Predictions of a model fitted to DFT.

Calculations on TaPt$_{3}$ on ZnO (0001) with ML-DFT (r2SCAN) yield an interface energy of 1.17 J/m².